Machine-learning estimates, not calculations

cubic K2Te(111) grown on rhombohedral La4Ti3O12(0001) / ML-predicted r²SCAN+rVV10 / separation work 0.97 J/m^2
trigonal Sc2C(10-10) grown on cubic CdTe(110) / ML-predicted r²SCAN+rVV10 (remark: this method failed a lab check: work of separation) / separation work 1.66 J/m^2
hexagonal ThNi2(0001) grown on trigonal CaI2(0001) / ML-predicted r²SCAN+rVV10 (remark: this method failed a lab check: work of separation) / separation work 0.41 J/m^2
orthorhombic Cu2HgSiS4(110) grown on tetragonal BaAu2O4(100) / ML-predicted r²SCAN+rVV10 / separation work 1.37 J/m^2
Fm-3m PaN(100) on P-31m CdAs2O6(10-12) / ML-predicted r²SCAN+rVV10 (remark: this method failed a lab check: work of separation) / separation work 3.97 J/m^2
cubic Ca(111) grown on hexagonal Ru(10-10) / ML-predicted r²SCAN+rVV10 / separation work 2.93 J/m^2
Ca(001)/anti-anatase-type Mo2N(101) / ML-predicted r²SCAN+rVV10 (remark: this method has passed no lab check, and failed one on pairs that react) / ideal work of separation (W_sep) 2.61 J/m^2
cubic Cu15Si4(100) grown on orthorhombic TiSi(210) / ML-predicted r²SCAN+rVV10 / separation work 2.73 J/m^2